Properties predicted by machine learning for possibly hypothetical materials (not calculations):

- Sn2SiSe6 (C2/c): ML-r²SCAN+rVV10 and r²SCAN effective mass of the hole polaron 1.16 m_e
- AgBSe2 (P-4m2): ML-r²SCAN+rVV10 and r²SCAN effective mass of the hole polaron 0.59 m_e
- Cu4ZrSe4 (I-42m): ML-r²SCAN+rVV10 and r²SCAN effective mass of the hole polaron 1.45 m_e
- SrCd7S8 (F-43m): ML-r²SCAN+rVV10 and r²SCAN effective mass of the hole polaron 1.80 m_e